These calculated values have been blurred a little, so none is exact

- β-Ga2O3 [C2/m], Fe on Ga's site next to interstitial Li: approximate HSE06 binding energy (positive if they attract) (Fe_Ga(+1) + Li_i(+1) → Fe_Ga–Li_i(+2)) -0.56 eV
- alpha-Al2O3, complex of lanthanum substituting for aluminum and germanium substituting for aluminum (LaAl–GeAl): approximate HSE06 binding energy (positive if they attract) (Ge_Al(-1) + La_Al(0) → Ge_Al–La_Al(-1)) 0.4 eV
- m-HfO2, complex of an interstitial copper atom and aluminum substituting for hafnium (Cu(i)–Al(Hf)): approximate HSE06 binding energy (positive if they attract) (Al_Hf(-1) + Cu_i(+1) → Al_Hf–Cu_i(0)) 1.27 eV
- GaN, complex of a gallium vacancy defect and germanium substituting for gallium (VGa–GeGa): approximate HSE06 binding energy (positive if they attract) (Ge_Ga(+1) + v_Ga(-2) → Ge_Ga–v_Ga(-1)) 1.07 eV